Surrogate-model predictions

When W2B(001) (I4/mcm)/TiAl3(001) (I4/mmm) is calculated with ML-estimated r²SCAN+rVV10, the ideal work of separation (W_sep) is 5.56 J/m².
We ran ML-estimated r²SCAN+rVV10 on a film of Sr(001) on ZrSiO4(100) (zircon type) (remark: this method failed a lab check: a work of adhesion's change between two substrates) and found that its separation work is 1 J/m².
When LiPb(11-20) (R-3m)/Sr3SiO(010) (Pnma) is calculated with ML-estimated r²SCAN+rVV10 (remark: this method failed a lab check: work of separation), the ideal work of separation (W_sep) is 0.82 J/m².
When LaPd3(111) (Pm-3m)/Ni2Ge(001) (Pnma) is calculated with ML-estimated r²SCAN+rVV10, the ideal work of separation (W_sep) is 3 J/m².
When Sc2C(0001) (P-3m1)/NbRu(110) (P4/mmm) is calculated with ML-estimated r²SCAN+rVV10, the ideal work of separation (W_sep) is 3.46 J/m².
We ran ML-estimated r²SCAN+rVV10 on ZrNi3(0001) (P63/mmc)/MoGe2(100) (Pnma) and found that its ideal work of separation (W_sep) is 3.51 J/m².
We ran ML-estimated r²SCAN+rVV10 on Pm-3m Pd3Sn(110) on Pnma Cr3C2(001) and found that its ideal work of separation (W_sep) is 3.66 J/m².
When ZrRu(100) (Pm-3m)/Si(110) (Fd-3m) is calculated with ML-estimated r²SCAN+rVV10 (remark: this method failed a lab check: work of separation), the ideal work of separation (W_sep) is 5.03 J/m².